Li2O(110)/AgMg(110) interface
functional: ML-r²SCAN+rVV10
remark: this method failed a lab check
work of separation: 1.01 J/m^2